A fitted model's guesses for possibly hypothetical materials (not first-principles results):

With ML-r2SCAN, we obtain for silicon indium oxynitride glass (In/(Si+In) = 0.24, N/(N+O) = 0.4) (remark: a learned potential made the glass) a static dielectric constant of 8.7. Calculations on K2Rb4Te3S6O6 (C2, no. 5) with ML-HSE06 yield an estimated band gap of 2.91 eV. Calculations on Vac_S^{×} in Sr2Bi2S5 (P-3m1, no. 164) (S-rich) with ML-HSE06+D3 yield a defect formation energy of 2.17 eV. Calculations on NiAg2Zn (P4/mmm, no. 123) with ML-r2SCAN yield a phonon-limited resistivity at 300 K of 4.8 μΩ cm. Calculations on Mg3BeCdGa6Te14 (C2, no. 5) (at 300 K) with ML-r²SCAN+rVV10 yield an isotopically pure lattice thermal conductivity of 3.6 W/(m K). Calculations on LiGa2AlTe3 (P2/c, no. 13) with ML-r²SCAN+rVV10 yield a mean electron mass of 0.36 m_e. Calculations on rhombohedral Ba2BiSbO6(10-14) covered by AuCu3-type TmIn3(100) with ML-r²SCAN+rVV10 (remark: this method failed a lab check) yield a work of separation of 2.18 J/m². With an ML model of the study of a defect (r²SCAN, against HSE06's band edges), we obtain for a substitutional vanadium impurity at the germanium site in MgGeO3 (Cmcm, no. 63) (remark: further charges may be stable) a defect's formation energy in mid-gap, under the growth that favours it of 0.14 eV. With ML-HSE06 + spin-orbit coupling, we obtain for the AlP0.75As0.25/Ga0.0625Al0.9375As heterojunction (substrate: GaAs(001)) (remark: this method failed a lab check) an electron barrier from the first layer into the second of 0.38 eV. With ML-r2SCAN, we obtain for Al2PI2Cl (I-42d, no. 122) a shear modulus of 11.2 GPa. With ML-r2SCAN, we obtain for Mg7Sc2InCo3GeIr2 (P4/nmm, no. 129) a bulk modulus of 82 GPa. Calculations on monolayer HfSe2 on VS2 with ML-r²SCAN+rVV10 with HSE06 band edges (remark: this method failed a lab check) yield an electron barrier of 0.77 eV. With ML-r²SCAN+rVV10, we obtain for the vanadium(110)/titanium monosilicide (110) interface (remark: this method failed a lab check) a work of separation of 3.99 J/m². Calculations on an isolated Ga impurity in Ir (Fm-3m, no. 225) with ML-r2SCAN yield a heat of solution from its element of -0.46 eV. With ML-r²SCAN+rVV10, we obtain for Mg2In2Te5 (P2_1, no. 4) a bulk modulus of 26.9 GPa. Calculations on the VCoPdPt(001) surface (I-4m2, no. 119) with ML-PBEsol yield a surface energy of 2.40 J/m2. With ML-HSE06, we obtain for O vacancy in Rb3VO3S (P21/m) (remark: further charges may be stable) a transition level above valence band (+1/0) of 2.23 eV. Calculations on the (10-10) surface of Sc8Al9Ag4Au3 (P31m) with ML-r2SCAN yield a surface energy of 1.49 J/m2. Calculations on the Zr2Be6Sn3Ge3CN16(010) surface (P-1, no. 2) with ML-r2SCAN yield a surface energy of 1.52 J/m2. Calculations on amorphous Si75Y25 oxynitride with 6% N with ML-r2SCAN (remark: a learned potential made the glass) yield a formation energy of -2.99 eV/atom. With ML-r2SCAN, we obtain for CsAlF4 (P-3c1, no. 165) a shear modulus of 22.8 GPa. With ML-r2SCAN, we obtain for MnScZrN3 (R3m, no. 160) a mean electron mass of 0.96 m_e. Calculations on BiScO3/Sr0.5Pb0.5SnO3 on La0.5Bi0.5Al0.5Sc0.5O3(001) with an ML model of a dielectric-dependent hybrid + spin-orbit coupling (remark: this method failed a lab check) yield a hole barrier from the first layer into the second of 0.38 eV. Calculations on hexagonal Ba4Ta2O9(10-10) covered by cubic YNiBi(110) with ML-r²SCAN+rVV10 with HSE06 band edges yield a valence offset (film less substrate) of 3.69 eV.